Estimates, from a fitted model

# ML-estimated Poisson ratio; ML-estimated highest optical mode frequency [THz]
AlCu2Se3: 0.35, 11
Al0.8Co5.62Fe0.7W0.88: 0.28, 9.8
EuGa3.85Al0.15: 0.26, 7.5
NbC0.882B0.098 (Fm-3m): 0.22, 22
NbVGa (Im-3m): 0.27, 9.6
Cd0.19Sr0.81O: 0.26, 12
TiV2: 0.38, 9.0